According to ML-r2SCAN, Ba2HfTh5As2N6 (P-3m1) has a bulk modulus B of 115 GPa. According to ML-r2SCAN+rVV10, amorphous 46.1Ga2O3–27.8Al2O3–26.1SiO2 (mol%) (remark: a learned potential made the glass) has an elastic modulus (E) of 114 GPa. According to an ML model of a dielectric-dependent hybrid + spin-orbit coupling, the SrHfO3/KTaO3 heterojunction (substrate: PbHfO3(001)) (remark: this method failed a lab check) has a CBO (second layer relative to the first layer) of -2.37 eV. According to ML-r2SCAN, BaNH (No. 107) has a me* of 0.54 m_0. At the ML-r2SCAN level, an Al4Si3GeC7(0001) slab (No. 190) shows a surface energy σ of 1.72 J/m^2. At the ML-r2SCAN level, an amorphous SiO2–HfO2 dielectric stack incorporating a layer of B–Dy–O with cation fractions of 75% B and 25% Dy (remark: a learned potential made the glass; this method failed a lab check; the HfO2 is largely crystalline) shows a threshold voltage shift of -0.230 V. According to ML-HSE06 + spin-orbit coupling, the In0.8125Ga0.1875As0.875P0.125/Al0.4375Ga0.5625As0.5Sb0.5 heterojunction (substrate: In0.5625Ga0.4375As(001)) (remark: this method failed a lab check) has a VBO (first layer relative to the second layer) of -0.17 eV. At the ML-r2SCAN level, Mn3Pd6Sn (C2/m) shows a bulk modulus B of 147 GPa. According to ML-r2SCAN with HSE06 band edges, VSb2 on InGaP2(110) (remark: this method failed a lab check) has a Schottky barrier height for electrons of 0.93 eV. At the ML-r2SCAN level, HfNa2Cs2O4 (No. 12) shows a hole effective mass of 7.5 m_0. According to ML-r2SCAN, MoGdN3 (No. 63) has an ε∞ of 8.7. At the ML model of a learned potential level, amorphous As30Ge11Si3Se56 shows a mass density ρm of 4.07 g/cm^3. According to an ML model of a dielectric-dependent hybrid + spin-orbit coupling, the Ba0.5Ca0.5Hf0.25Ti0.75O3/LaAl0.25Lu0.75O3 heterojunction (substrate: Ba0.5Pb0.5Hf0.25Sn0.75O3(001)) (remark: this method failed a lab check) has a VBO (first layer relative to the second layer) of -0.28 eV. According to ML-r2SCAN+rVV10, the LiReO2H4 homobilayer (remark: this method failed a lab check) has a work of adhesion (Wad) of 0.462 J/m^2. At the ML-r2SCAN level, an AlGa2Au4(01-12) slab (No. 166) shows a work function of 4.59 eV. According to ML-r2SCAN+rVV10, a-Sn40In9Te51 (remark: a learned potential made the glass) has an elastic modulus (E) of 26.2 GPa. At the ML-r2SCAN+rVV10 with HSE06 band edges level, the RuAl(110)/Y3TaO7(010) contact (remark: this method failed a lab check) shows a Schottky barrier height for electrons of 2.07 eV. At the ML-r2SCAN+rVV10 level, BiIn2Sr (No. 63) shows a shear modulus G of 13.6 GPa. According to ML-r2SCAN+rVV10, the AuAgCl4 homobilayer (remark: this method failed a lab check) has a work of adhesion (Wad) of 0.233 J/m^2. At the ML-r2SCAN level, SnGa3Co4 (No. 229) shows a shear modulus G of 75 GPa. According to ML-r2SCAN, a ScPa2SnB3Pd3(100) slab (No. 14) has a work function of 4.04 eV. According to ML-r2SCAN, Zn6O2N (No. 136) has a bulk resistivity at room temperature of 35.4 μΩ-cm. At the ML-r2SCAN level, InAuSr2 (No. 123) shows an estimated E_gap of 0.00 eV. According to ML-r2SCAN, an IrFe2(010) slab (No. 63) has a work function of 4.94 eV. At the ML-r2SCAN level, Mo7Li2Sr14O29 (No. 71) shows an estimated E_gap of 0.00 eV. According to an ML model of the study of a defect (r2SCAN, against HSE06's band edges), interstitial O in Y3RuO7 (Amm2) (remark: further charges may be stable) has a defect formation energy for a midgap Fermi level, minimized over the allowed atomic chemical potentials of 1.69 eV. According to ML-r2SCAN, Zr5Ni2Bi (I4/mcm) (remark: without LO-TO splitting) has a maximum zone-center phonon frequency (no LO-TO splitting) of 229 cm⁻¹. According to ML-r2SCAN, AuSnSrBa (No. 71) has a shear modulus G of 17.1 GPa. At the ML-r2SCAN level, Ta and Sr on each other's sites in SrTa5 (P6/mmm) (charge: 0) shows an energy cost of swapping two nearby atoms of 3.27 eV. At the ML-r2SCAN level, a VCu3I4(010) slab (No. 31) shows an ionization potential of 4.91 eV. According to ML-HSE06 + spin-orbit coupling, the In0.1875Ga0.8125As0.375Sb0.625/AlSb heterojunction (substrate: InAs(001)) (remark: this method failed a lab check) has a VBO (first layer relative to the second layer) of 0.30 eV. According to ML-r2SCAN+U, Ag6Nb4K3O6F15 (No. 82) has an E_f of -2.55 eV per atom.